These calculated values have been blurred a little, so none is exact.

Entry for Pb in place of Ge or Si at the interface of Si0.5Ge0.5 on Ge(001) (1.55×10¹⁴ per cm²) (remark: the alloy is an ordered stand-in): approximate r2SCAN segregation energy (from the interior of Si0.5Ge0.5) = about -0.06 eV.
For the hole barrier for monolayer MoSe2/Ta(111) (remark: this method failed a lab check: a barrier's change between two contacts, against spectra), the approximate r2SCAN+rVV10 with HSE06 band edges value is 0.75 eV.
At the approximate r2SCAN level, the shift of the band offsets (GaAs less Ge) for S substituting for Ge at the interface between GaAs and the Ge(110) substrate (1.46 x 10^14 cm^-2) (remark: another sort of site lies lower) is about 0.4 eV.
For a system consisting of the DyH2(111) (Fm-3m)/ZnSe2(100) (Pa-3) interface (remark: this method failed a lab check: a barrier's change between two metals on one substrate; 4f levels left out), the approximate r2SCAN+rVV10 with HSE06 band edges electron barrier is about 1.0 eV.
Note that the approximate r2SCAN free energy of segregation to grain boundaries for the Pt host with Co solute at T = 850 K is 0.06 eV.
Based on approximate HSE06, the transition level below conduction band (+1/0) for a nearest-neighbor O_i–O_i pair in monoclinic ZrO2 (remark: O_i–O_i(0) is lower with its parts further apart) is estimated at 4.0 eV.
In the approximate HSE06 description of interstitial gallium (Ga_i) diffusion in hexagonal La2O3 (P-3m1, q=+3) (remark: The lowest form's or the saddle's largest moves, in the smaller cell and then in HSE06, add up to over 0.8 Å, so HSE06's value is less sure), the migration barrier (within the (0 0 1) plane) is 0.9 eV.
According to approximate r2SCAN, the activation energy of diffusion for the vanadium–vacancy pair moving on the tantalum sublattice in bcc Ta (Im-3m) equals 3.84 eV.
The approximate r2SCAN result for the segregation energy at the deepest site of B in Al at 600 K is about -0.9 eV.
For Zn0.375Cd0.625S0.6875Te0.3125/Zn0.125Cd0.875S0.625Se0.375 on a (110) InP substrate, we find the approximate HSE06 + SOC hole barrier from the first layer into the second to be about 0.74 eV.
We report the approximate r2SCAN (VASP, relaxed, force limit: 0.02, k points: 6) segregation energy from the bulk for Ga for Ge in plane 5 (site 3, with 1 Ge and 3 Si as neighbours) at a contact of amorphous Ti0.33(Si,Ge)0.67 on Si0.5Ge0.5, sample 4 as about -0.32 eV.
Evaluating the work of separation for R-3m GeSb2Te4(0001) on P63/mmc Al5C3N(0001) with approximate r2SCAN+rVV10 gives 0.2 J/m².
If approximate PBE0 is used for F on O's site next to La on Hf's site in HfZrO4 (Pc, an ordered alloy), the resulting transition level above valence band (+1/0) is about 1.0 eV.
Modelling NiTe2(0001) (P-3m1) with a ZrH2(101) (I4/mmm) overlayer with approximate r2SCAN+rVV10, one finds that the work of separation is 1.25 J/m².
Within approximate HSE06 + SOC, the hole barrier from the first layer into the second for In0.375Al0.625As0.5P0.5/In0.625Ga0.375As0.0625P0.9375 on a (110) GaAs0.875Sb0.125 substrate comes to about -0.02 eV.
The table lists the approximate r2SCAN free energy of segregation to grain boundaries for the Ni host with P solute at T = 450 K as about -1.1 eV.
Approximate r2SCAN+rVV10 predicts the unrelaxed work of separation for monolayer MoSe2 on 1T-TaSe2 to be 0.05 J/m².
Result for Sn substituting for Si in plane 3 (site 1, 4 Si neighbors) at the a-Mo0.33Si0.67/Si interface, sample 2, approximate r2SCAN (VASP, unrelaxed, k points: 2, spin orbit: False) level, shift of the electron barrier: 0.0 eV.
